# A fitted model's guesses for possibly hypothetical materials

At the ML-r²SCAN+rVV10 level, bilayer Nb2SiTe4 (remark: this method failed a lab check) shows a work of separation of 0.327 J/m².
According to ML-r2SCAN, the hexagonal arsenic monosulfide (21-30) surface in P6_3/mmc, No. 194 (from the bulk band edges) has an ionization energy of 5.12 eV.
At the ML-r2SCAN level, a neutral nickel vacancy in monoclinic Ni2GeSi in P2_1/m, No. 11 (μ_Ni at the Ni-rich limit) shows a defect formation energy of 1.62 eV.
At the ML-HSE06 + spin-orbit coupling level, the In0.125Al0.3125Ga0.5625As0.375P0.625/Ge0.6875Si0.3125 interface on Ge(110) (remark: this method failed a lab check) shows a hole barrier from the first layer into the second of -0.77 eV.
According to an ML model of a dielectric-dependent hybrid + spin-orbit coupling, LaGa0.5Y0.5O3/NaSbO3 on LaGa0.5Y0.5O3(001) (remark: this method failed a lab check) has a hole barrier from the first layer into the second of 0.46 eV.
According to ML-r2SCAN, the rhombohedral Ca4MgO5 (11-20) surface in R3m, No. 160 has an ionization energy of 3.99 eV.
According to ML-r²SCAN+rVV10, R-3c LaCuO3(01-12) on P63/mmc PdTe(10-11) (remark: this method failed a lab check) has a work of separation of 1.86 J/m².
At the ML-r²SCAN+rVV10 with HSE06 band edges level, Pm-3m SrMg(100) on P63/mmc MoS2(0001) (remark: this method failed a lab check) shows an electron barrier of 0.46 eV.
At the ML-r²SCAN+rVV10 level, the LaOF(001)/BAs(111)B interface (remark: this method failed a lab check) shows a work of separation of 0.85 J/m².
At the ML-r²SCAN with HSE06's shift level, amorphous Ge70Mg16B14 oxynitride with 78% N (remark: a learned potential made the glass; this method failed a lab check) shows an estimated Tauc gap of 3.33 eV.
According to ML-r2SCAN, crystalline Ni3Ti on an amorphous ZrO2 substrate (remark: a learned potential made the glass; this method failed a lab check) has an effective work function of 3.95 eV.
At the ML-r²SCAN+rVV10 level, hexagonal Hf3Mn9Te8S16 in P-6m2, No. 187 shows a mean linear thermal expansion at 300 K of 11.5 ppm/K.
According to ML-r2SCAN, IrSn on 3C-SiC(001) has an interface energy of 1.20 J/m².
According to ML-r2SCAN, trigonal Ca6AgIn2 in P-3m1, No. 164 has a shear modulus of 16.8 GPa.
At the ML-r²SCAN with HSE06 band edges level, interstitial H in CsCuZnTe2 in I-4m2 (in the growth that favours it most) (remark: further charges may be stable) shows a formation energy with Fermi level in mid gap of 1.80 eV.
At the ML-r²SCAN+rVV10 level, the Ti2GaN(0001)/CuAl2(110) interface (remark: this method failed a lab check) shows a work of separation of 3.98 J/m².